| Formula | Symmetry | Functional | Surface energy [J/m²] |
|---|---|---|---|
| (-111) FrCs$_3$Pb$_{12}$Br$_7$Cl$_{21}$ surface | P-1 | ML-r²SCAN+rVV10 | 0.25 |